Estimates for ideal, clean interfaces

According to ML-r²SCAN+rVV10, Pm-3m TiRu(110) on R-3m Bi(0001) has a work of separation of 1.89 J/m².
At the ML-r²SCAN+rVV10 level, P6/mmm HfB2(0001)/Fm-3m Pd(100) shows a work of separation of 5.96 J/m².
At the ML-r²SCAN+rVV10 level, Pnma Nb2C(201)/Pnma SrCaGe(100) (remark: this method failed a lab check: work of separation) shows a work of separation of 1.59 J/m².
According to ML-r²SCAN+rVV10, Cmcm TiSi2(010)/P2_1/m Nb2Se3(10-1) has a work of separation of 1.54 J/m².
At the ML-r²SCAN+rVV10 level, Fdd2 Y3Ge5(011)/Pm-3m PrHg(100) shows a work of separation of 2.21 J/m².
According to ML-r²SCAN+rVV10, Pnma MoGe2(001)/P-3m1 Sc2C(01-11) has a work of separation of 3.81 J/m².
According to ML-r²SCAN+rVV10, P4/mbm V3B2(110) on P21/m ZrTe3(001) has a work of separation of 2.63 J/m².
At the ML-r²SCAN+rVV10 level, P6/mmm YCu5(11-21) on P-3m1 CaCd2Sb2(10-11) (remark: this method failed a lab check: work of separation) shows a work of separation of 1.64 J/m².
According to ML-r²SCAN+rVV10, P63/mcm Y5Si3(10-10) on P213 FeSi(110) (remark: this method failed a lab check: work of separation) has a work of separation of 3.28 J/m².
According to ML-r²SCAN+rVV10, P-4m2 AlInAs2(001) [zincblende (100)] on P4/nmm SrTiN2(001) has a work of separation of 0.88 J/m².
At the ML-r²SCAN+rVV10 level, Pmn2_1 Cu3PSe4(010)/Fdd2 PdF4(110) shows a work of separation of 1.02 J/m².
At the ML-r²SCAN+rVV10 level, Pnma LaLuO3(100)/I4mm BaSrTi2O6(100) [perovskite (110)] shows a work of separation of 2.67 J/m².
At the ML-r²SCAN+rVV10 level, K(110) on BaSO4(100) (baryte structure) (remark: this method failed a lab check: a work of adhesion's change between two substrates) shows a work of separation of 0.79 J/m².
According to ML-r²SCAN+rVV10, Pm-3m MgAg(100)/P6_3/mmc GaSe(0001) (remark: this method failed a lab check: work of separation) has a work of separation of 0.53 J/m².
According to ML-r²SCAN+rVV10, P4/nmm CaHCl(001)/P-42_1m BaTe3(001) has a work of separation of 0.22 J/m².
According to ML-r²SCAN+rVV10, Fm-3m Pd(110) on Fm-3m CrN(100) (remark: this method failed a lab check: work of separation) has a work of separation of 2.47 J/m².
At the ML-r²SCAN+rVV10 level, I4/mmm VNi3(101)/P6/mmm TiB2(10-11) shows a work of separation of 4.66 J/m².
According to ML-r²SCAN+rVV10, P-3m1 Ag2F(10-10)/I-42m Cu2CdGeTe4(110) (remark: this method failed a lab check: work of separation) has a work of separation of 0.97 J/m².
According to ML-r²SCAN+rVV10, Cmcm FeAl6(111)/P4/nmm InBi(001) has a work of separation of 0.87 J/m².
At the ML-r²SCAN+rVV10 level, C2/m CuAl(001)/Fm-3m LuS(100) shows a work of separation of 1.94 J/m².
According to ML-r²SCAN+rVV10, Pbcn Mo2C(101)/R-3m Ba3V2O8(01-15) (remark: this method failed a lab check: work of separation) has a work of separation of 1.59 J/m².
At the ML-r²SCAN+rVV10 level, R32 Ni3S2(10-11)/R-3m LiPb(01-12) shows a work of separation of 1 J/m².
At the ML-r²SCAN+rVV10 level, Pm-3m RuAl(100)/F-43m ScAuSn(110) (remark: this method failed a lab check: work of separation) shows a work of separation of 4.15 J/m².
According to ML-r²SCAN+rVV10, Fm-3m K2Te(111)/R-3m CuAlO2(01-12) has a work of separation of 0.32 J/m².